Estimated by a model fitted to DFT

{"compound": "Pm-3m ErMg(111)/Fd-3m YRh2(111) stack", "method": "ML-estimated r2SCAN+rVV10", "W_sep [J/m²]": 3.76}
{"compound": "Cmcm ZrSi2(010)/P63/mmc Tm(0001) stack", "method": "ML-estimated r2SCAN+rVV10", "W_sep [J/m²]": 3.75}
{"compound": "P63/mmc Ru(10-10)/I4/mmm Mn2Au(001) stack", "method": "ML-estimated r2SCAN+rVV10", "W_sep [J/m²]": 4.29}
{"compound": "Fm-3m BaO(100)/Fm-3m CaF2(111) stack", "method": "ML-estimated r2SCAN+rVV10", "W_sep [J/m²]": 0.31}
{"compound": "P6422 TaSi2(10-10)/Fm-3m PbF2(110) stack", "method": "ML-estimated r2SCAN+rVV10", "remark": "this method failed a lab check: work of separation", "W_sep [J/m²]": 1.3}
{"compound": "Fm-3m Pd(100) on Cm InGa3N4(010) [wurtzite (11-20)]", "method": "ML-estimated r2SCAN+rVV10", "remark": "this method failed a lab check: work of separation", "W_sep [J/m²]": 2.57}
{"compound": "I4/mcm Ta2B(211)/Fm-3m LaS(100) stack", "method": "ML-estimated r2SCAN+rVV10", "W_sep [J/m²]": 2.25}
{"compound": "P213 CoSi(110)/Fm-3m Ir(110) stack", "method": "ML-estimated r2SCAN+rVV10", "W_sep [J/m²]": 4.51}
{"compound": "P63mc Ru7B3(0001)/P6/mmm LaCu2(0001) stack", "method": "ML-estimated r2SCAN+rVV10", "W_sep [J/m²]": 3.84}
{"compound": "I4/mmm VNi3(001)/Pm-3m NbRh3(100) stack", "method": "ML-estimated r2SCAN+rVV10", "W_sep [J/m²]": 5.16}
{"compound": "I41md NbP(101)/Pm-3m FeNi3(110) stack", "method": "ML-estimated r2SCAN+rVV10", "W_sep [J/m²]": 3.96}
{"compound": "Fm-3m HfN(100) on P4/mmm MnIr(112)", "method": "ML-estimated r2SCAN+rVV10", "W_sep [J/m²]": 3.08}